Formula; Symmetry; System; Functional; Remark; Result
SiO2/HfO2 (amorphous, oxide dipole layer with Pb/Sm = 50/50); -; -; ML-DFT-r2SCAN; "a learned potential made the glass; this method failed a lab check; the HfO2 is largely crystalline"; ΔVth -0.732 V
Ce6Nb6NiSbS20; P-6m2; -; ML-DFT-r2SCAN; without LO-TO splitting; highest optical phonon frequency at Γ 384 cm^-1
Hf2Si3Bi3Ru; I4/mmm; -; ML-DFT-r2SCAN; -; resistivity ρ at 300 K 30.5 μΩ cm
(110) BaY5Cu4 surface; P4/mmm; -; ML-DFT-r2SCAN; -; workfunction 2.98 eV
RbGaTe2; C2/c; -; ML-r2SCAN+rVV10; -; E_f -0.83 eV/atom
Cu2ZnGeSe2S2; Pmn21; Cl on the Se site; ML-DFT-HSE06; further charges may be stable; charge-state transition level (0/-1) referenced to the VBM 1.12 eV
Hf (10-10)/CaB2O4 (101); -; -; ML-r2SCAN+rVV10 with HSE06 band edges; this method failed a lab check; n-type Schottky barrier 2.06 eV
BiCdO2I; P21/m; -; ML-DFT-HSE06; -; estimated bandgap 3.21 eV
ordered KMgAs0.5P0.5; P4mm; -; ML-DFT-HSE06; -; estimated bandgap 2.23 eV
Mg16Cd7SnTe8S16; P1; -; ML-HSEsol; -; E_f -1.11 eV/atom
a-(HfO2)0.77(WO3)0.23; -; -; ML-r2SCAN+rVV10; a learned potential made the glass; Young's modulus (Y) 105 GPa
CaBi6V4O20; P-1; H interstitial; ML-r2SCAN with HSE06 band edges; further charges may be stable; charge-state transition level (+1/0) referenced to the VBM 2.78 eV
ScTi2N2; C2/m; -; ML-DFT-r2SCAN; -; elastic shear modulus 126 GPa
Cs2PbSi; P-42c; temperature: 300; ML-DFT-r2SCAN; -; Tr(κL)/3 of the isotopically pure material at room temperature (BTE, r2SCAN functional) 0.240 W m⁻¹ K⁻¹
Fe (110) deposited on Mg2Si (110); -; -; ML-r2SCAN+rVV10; this method failed a lab check; separation work 2.78 J m⁻²
CdIn2Al2P4Se; R3m; neutral Se vacancy defect, Se-rich conditions; ML-r2SCAN+rVV10; -; defect formation energy 2.21 eV